Learned estimates of DFT results for known or invented materials (not simulated directly).

Compound & Method & Hole barrier from ZnTe into TlI [eV] \\
\hline
zinc-blende ZnTe(110)/orthorhombic TlI(010) & ML-r²SCAN+rVV10 with HSE06 band edges & 0.5 \\